Surrogate-model predictions for possibly hypothetical materials

1. MgAu8Zn2 (space group C2/m): ML-DFT (r2SCAN) shear modulus G 23.4 GPa
2. YRuZn3 (space group No. 107): ML-DFT (r2SCAN) ωp 4.51 eV
3. Zr2TaSiC (space group Cmcm), (130) surface: ML-DFT (r2SCAN) workfunction 4.10 eV
4. Pm-3m ScPt (111) grown on P-6m2 WC (10-10): ML-r²SCAN+rVV10 (remark: this method failed a lab check) work of interfacial separation 3.59 J m⁻²
5. bilayer AgAlP2Se6: ML-r²SCAN+rVV10 (remark: this method failed a lab check) interlayer separation energy 0.257 J m⁻²
6. crystalline Nb3Ru on amorphous ZrO2: ML-DFT (r2SCAN) (remark: a learned potential made the glass; this method failed a lab check) effective work function 3.80 eV
7. Na2MgB4H14 (space group No. 44): ML-r²SCAN+rVV10 estimated band-gap energy 5.65 eV
8. F-43m ScPtSb (110)/Pm-3m Ca3PN (110) heterojunction: ML-r²SCAN+rVV10 with HSE06 band edges valence band lineup (ScPtSb measured from Ca3PN) 0.58 eV
9. melt-quenched amorphous In–Zn–Si–O (22.9 at.% In, 9.3 at.% Zn, 8 at.% Si and 59.8 at.% O): ML-DFT (r2SCAN) (remark: a learned potential made the glass) DC dielectric constant 12.9
10. Ccce AuSn4 (010) contact to Fm-3m BaTe (100): ML-r²SCAN+rVV10 with HSE06 band edges (remark: this method failed a lab check) electron barrier height 0.90 eV
11. Mo with O in solid solution (600 K): ML-DFT (r2SCAN) free energy change per solute atom on segregation from the bulk to grain boundaries -2.68 eV
12. Cu5NGa6 (space group No. 12): ML-DFT (r2SCAN) ωp 5.38 eV
13. amorphous Ir39Al30Ta21Zr10 oxide: ML-r²SCAN+rVV10 (remark: a learned potential made the glass) mass density ρm 6.77 g cm⁻³
14. LaScxIn1−xO3 (x = 0.5)/KxNa1−xSbO3 (x = 0.5), pseudomorphic on SrTiO3(001): an ML model of a dielectric-dependent hybrid + SOC (remark: this method failed a lab check) conduction band lineup (K0.5Na0.5SbO3 measured from LaSc0.5In0.5O3) -4.04 eV
15. melt-quenched amorphous GeAsSeS (atomic ratio Ge:As:Se:S = 40:12:22:26): ML-r²SCAN with HSE06's shift (remark: a learned potential made the glass; this method failed a lab check) estimated Tauc optical gap 1.13 eV
16. KZr4In3 (space group No. 115): ML-DFT (r2SCAN) ωp 2.37 eV
17. Y2NiO4(0001) surface (space group No. 159): ML-DFT (r2SCAN) VBM depth below vacuum 5.05 eV
18. CsNa5Se3 (space group Pmma), (001) surface, from the bulk band edges: ML-hybrid DFT (HSE06) VBM depth below vacuum 3.45 eV
19. Zr2ScFeCuRh (space group No. 12): ML-DFT (r2SCAN) ΔHf -0.36 eV atom⁻¹
20. NdPdSb (space group No. 216), Nd vacancy (VNd): ML-r²SCAN with HSE06 band edges (remark: further charges may be stable; 4f levels left out) acceptor level (0/-1) above Ev 0.02 eV
21. Na2Zn3O4 (space group P-4b2): ML-DFT (r2SCAN) ΔHf -1.57 eV atom⁻¹
22. Ca2SrF6 (space group No. 71), T/K = 300: ML-DFT (r2SCAN) lattice thermal conductivity κl in the absence of isotopic disorder 5.5 W/(m·K)
23. Fe8Si4NiTe3O24 (space group No. 4): ML-r²SCAN+U ΔHf -1.93 eV atom⁻¹
24. melt-quenched amorphous Si–Mg–La–O (29.1 at.% Si, 4.2 at.% Mg, 1.8 at.% La and 65 at.% O): an ML model of a learned potential ρ_mass 2.47 g cm⁻³
25. In0.0625Al0.5625Ga0.375As/AlxGa1−xAs (x = 0.5), pseudomorphic on In0.2Ga0.8As(001): ML-HSE06 + SOC (remark: this method failed a lab check) valence band lineup (In0.0625Al0.5625Ga0.375As measured from Al0.5Ga0.5As) -0.05 eV
26. Cr3Mo on amorphous HfO2 with 4.5 O/nm² between them: ML-DFT (r2SCAN) (remark: a learned potential made the glass; this method failed a lab check) effective work function 4.21 eV
27. crystalline Pt3Ag on amorphous HfO2 with 2 O/nm² between them: ML-DFT (r2SCAN) (remark: a learned potential made the glass) ideal work of separation with unrelaxed surfaces 1.82 J m⁻²
28. Rb2CuSb (space group No. 63): ML-DFT (r2SCAN) bulk modulus B 16.8 GPa
29. ScInTeSe (space group No. 160): ML-hybrid DFT (HSE06) estimated band-gap energy 0.31 eV
30. I4/mmm Ba2SnO4(001) on Pnma GeS(100): ML-r²SCAN+rVV10 with HSE06 band edges valence band lineup (Ba2SnO4 measured from GeS) -2.00 eV
31. cesium tetrachloroaluminate (space group No. 15): ML-r²SCAN+rVV10 effective mass of holes 5.5 m0
32. Na3TiTaSi3O12 (space group Ia-3): ML-DFT (r2SCAN) r2SCAN high-frequency relative permittivity 3.51